Machine-learning estimates for real and hypothetical materials (not calculations):

Crystal, Symmetry, Functional, E_f [eV per atom]
WTaKSi₄N₈, Pmc2₁, ML-r2SCAN, -1.14